Estimates, from a fitted model

For each compound: ML-estimated volume per atom [Å^3]; ML-estimated enthalpy of formation ΔH_f [eV/at.]
K₂Pu₂Cr₃O₂₃, 17.16 -1.66
K₆ThAg₂AsF₅, 23.4 -2.15
Cs₂ThP₃Se₉, 31.2 -0.92
Np3Se3.8S0.2, 24.8 -1.72
ThCoIn, 21.5 -0.38
Cs₄SrU₃O₁₂ (space group Im3̄m), 18.21 -3.05